crystal & symmetry & method & interband ε2 (5 eV) \\
\hline
monoclinic LaAg₅Ga₂Pb & P2 & ML-r²SCAN & 5.4 \\
Sr2PdZn2 & C2/m & ML-r²SCAN & 2.7 \\
orthorhombic CuPd₂Se₂ & Ibam & ML-r²SCAN & 5.2 \\
tetragonal In₄AsSe₃ & I4/mmm & ML-r2SCAN+rVV10 & 7.9 \\